Formula & Space group & Functional & Width of hyperbolic range [eV] \\
\hline
tetragonal Y$_{2}$RuSeC & P4/mmm & ML-r2SCAN & 0.020 \\
tetragonal Ca$_{4}$CoAg$_{5}$ & P4/mmm & ML-r2SCAN & 0.000 \\
orthorhombic NiIrZn & Pnma & ML-r2SCAN & 0.000 \\
tetragonal Ba$_{2}$Ni$_{3}$CuGe$_{4}$ & P-4m2 & ML-r2SCAN & 0.000 \\
monoclinic NiSnBi & P2$_{1}$/c & ML-r2SCAN & 0.000 \\
tetragonal Y$_{2}$MnAuC & P4/mmm & ML-r2SCAN & 0.000 \\
hexagonal Sr$_{2}$Ca$_{3}$Sb$_{3}$ & P6$_{3}$/mcm & ML-r2SCAN+rVV10 & 0.001 \\
Zr2TiNb5Ru6 & Immm & ML-r2SCAN & 0.000 \\